Crystal, Symmetry, System, Method, Result
CuHg3O4, P63/m, at 300 K, ML-r2SCAN, isotopically pure lattice thermal conductivity 2.52 W/(m K)
C15H24CrN3, R3, temperature: 300, ML-r²SCAN+rVV10, mean lattice thermal conductivity with one isotope of each element at 300 K by the Boltzmann equation in r2SCAN 1.53 W/(m K)
Y2MgRuO6, P21/c, at 300 K, ML-r2SCAN, isotopically pure lattice thermal conductivity 5.8 W/(m K)
Ru2SrRa3O9, P-3m1, at 300 K, ML-r2SCAN, isotopically pure lattice thermal conductivity 2.79 W/(m K)